At the ML-DFT-r2SCAN level, Na$_2$C$_2$ (Immm) (evaluated at temperature T = 300 K) shows a heat-capacity-weighted relative anharmonic linewidth (% of phonon frequency) of 6.13.

According to ML-DFT-r2SCAN, double perovskite LiLa$_2$TaO$_6$ (evaluated at temperature T = 300 K) has a heat-capacity-weighted relative anharmonic linewidth (% of phonon frequency) of 4.84.

At the ML-r2SCAN+U level, Sr$_3$V(GaO$_3$)$_3$ (R$\bar{3}$) (evaluated at temperature T = 300 K) shows a heat-capacity-weighted relative anharmonic linewidth (% of phonon frequency) of 4.18.

At the ML-DFT-r2SCAN level, La3YLu3ScS12 (P-1) (at 300 K) shows a heat-capacity-weighted relative anharmonic linewidth (% of phonon frequency) of 2.35.

At the ML-r2SCAN+rVV10 level, ZnAl2TeSe3 (P1) (at 300 K) shows a heat-capacity-weighted relative anharmonic linewidth (% of phonon frequency) of 0.74.

According to ML-DFT-r2SCAN, Li2ZnH4 (Pnma) (at 300 K) has a heat-capacity-weighted relative anharmonic linewidth (% of phonon frequency) of 7.70.

According to ML-DFT-r2SCAN, NaLi$_3$Cl$_4$O$_{16}$ (I4$_1$/a) (evaluated at temperature T = 300 K) has a heat-capacity-weighted relative anharmonic linewidth (% of phonon frequency) of 6.74.

At the ML-DFT-r2SCAN level, HfF4 (C2/c) (at 300 K) shows a heat-capacity-weighted relative anharmonic linewidth (% of phonon frequency) of 2.87.

According to ML-r2SCAN+rVV10, Rb2CaHgBr6 (Cm) (at 300 K) has a heat-capacity-weighted relative anharmonic linewidth (% of phonon frequency) of 7.90.

According to ML-r2SCAN+U, Mg$_2$MnCrO$_6$ (R3) (evaluated at temperature T = 300 K) has a heat-capacity-weighted relative anharmonic linewidth (% of phonon frequency) of 1.04.

According to ML-DFT-r2SCAN, Bi$_2$YPaO$_7$ (Imma) (evaluated at temperature T = 300 K) has a heat-capacity-weighted relative anharmonic linewidth (% of phonon frequency) of 7.04.

According to ML-r2SCAN+rVV10, KRbAu$_2$S$_4$ (P23) (evaluated at temperature T = 300 K) has a heat-capacity-weighted relative anharmonic linewidth (% of phonon frequency) of 3.70.

At the ML-DFT-r2SCAN level, Ti3BiS3BrO4 (P1) (at 300 K) shows a heat-capacity-weighted relative anharmonic linewidth (% of phonon frequency) of 3.73.

At the ML-DFT-r2SCAN level, Be$_2$BPN$_4$ (R3m) (evaluated at temperature T = 300 K) shows a heat-capacity-weighted relative anharmonic linewidth (% of phonon frequency) of 0.23.

According to ML-DFT-r2SCAN, KLa$_2$TaO$_6$ (P2$_1$/c) (evaluated at temperature T = 300 K) has a heat-capacity-weighted relative anharmonic linewidth (% of phonon frequency) of 3.44.

At the ML-DFT-r2SCAN level, Sr2Be3Cu4O9 (P1) (at 300 K) shows a heat-capacity-weighted relative anharmonic linewidth (% of phonon frequency) of 4.52.

According to ML-r2SCAN+U, ZnCoCO4 (P4122) (at 300 K) has a heat-capacity-weighted relative anharmonic linewidth (% of phonon frequency) of 2.52.

According to ML-r2SCAN+U, Ti3V2O11 (C2/c) (at 300 K) has a heat-capacity-weighted relative anharmonic linewidth (% of phonon frequency) of 5.05.

According to ML-DFT-r2SCAN, KSc4O2N3 (R-3m) (at 300 K) has a heat-capacity-weighted relative anharmonic linewidth (% of phonon frequency) of 1.50.

According to ML-DFT-r2SCAN, BaIn$_4$Pb$_4$O$_{15}$ (Pm) (evaluated at temperature T = 300 K) has a heat-capacity-weighted relative anharmonic linewidth (% of phonon frequency) of 3.27.

At the ML-DFT-r2SCAN level, Li$_2$Ba$_2$B$_{10}$O$_{17}$(OH)$_2$ (C2) (evaluated at temperature T = 300 K) shows a heat-capacity-weighted relative anharmonic linewidth (% of phonon frequency) of 2.34.

At the ML-r2SCAN+rVV10 level, CsCuS$_3$ (C2/c) (evaluated at temperature T = 300 K) shows a heat-capacity-weighted relative anharmonic linewidth (% of phonon frequency) of 4.23.

According to ML-DFT-r2SCAN, Ca$_8$Sb$_4$H$_2$O (I4/mmm) (evaluated at temperature T = 300 K) has a heat-capacity-weighted relative anharmonic linewidth (% of phonon frequency) of 2.47.

According to ML-DFT-r2SCAN, K$_2$HgSiO$_4$ (I$\bar{4}$) (evaluated at temperature T = 300 K) has a heat-capacity-weighted relative anharmonic linewidth (% of phonon frequency) of 7.25.

At the ML-DFT-r2SCAN level, In$_3$Ga$_3$Sb$_2$As$_4$ (C222$_1$) (evaluated at temperature T = 300 K) shows a heat-capacity-weighted relative anharmonic linewidth (% of phonon frequency) of 0.83.

At the ML-r2SCAN+rVV10 level, BaTl$_2$TePt$_2$Se$_6$ (P1) (evaluated at temperature T = 300 K) shows a heat-capacity-weighted relative anharmonic linewidth (% of phonon frequency) of 4.36.

At the ML-DFT-r2SCAN level, Cd$_3$BeTe$_4$ (I$\bar{4}$2m) (evaluated at temperature T = 300 K) shows a heat-capacity-weighted relative anharmonic linewidth (% of phonon frequency) of 1.55.

At the ML-DFT-r2SCAN level, SrNb2O6 (Pbam) (at 300 K) shows a heat-capacity-weighted relative anharmonic linewidth (% of phonon frequency) of 3.27.

According to ML-DFT-r2SCAN, Ta$_2$WO$_7$ (P2/c) (evaluated at temperature T = 300 K) has a heat-capacity-weighted relative anharmonic linewidth (% of phonon frequency) of 1.48.

According to ML-DFT-r2SCAN, Ge3O3N2 (Cm) (at 300 K) has a heat-capacity-weighted relative anharmonic linewidth (% of phonon frequency) of 0.87.

According to ML-DFT-r2SCAN, Ga$_2$Si$_3$O$_9$ (R$\bar{3}$) (evaluated at temperature T = 300 K) has a heat-capacity-weighted relative anharmonic linewidth (% of phonon frequency) of 1.32.

According to ML-DFT-r2SCAN, Zn2SnGeS4 (Pmn21) (at 300 K) has a heat-capacity-weighted relative anharmonic linewidth (% of phonon frequency) of 1.97.